Q: What does ML-r2SCAN give for CuGa2Ta (I4/mmm)?
A: The dip reflectance is 46 %.